Estimates, from a fitted model

# ML-estimated high-frequency dielectric constant; ML-estimated band gap [eV]; ML-estimated Young's modulus [GPa]; ML-estimated microhardness [HV]
Sn0.86Al0.14O2 | 3.9 4.11 261 1289
I11 Ta6 | 6.5 1.49 29.7 140
Ca2 Fe12 O22 Sr2 | 5.1 1.90 157 756
Bi3 I6 P1 Te3 | 10 0.88 22.3 76
Ga2 Rb6 S8 Sn1 | 3.6 2.91 23.8 122
Mn0.391Fe1.564V0.027O3 | 6.1 1.81 175 854
Cl6 Mn1 Ni1 | 5.0 1.42 38.0 189
Cu0.85Zn0.15Cl | 3.6 3.24 32.2 106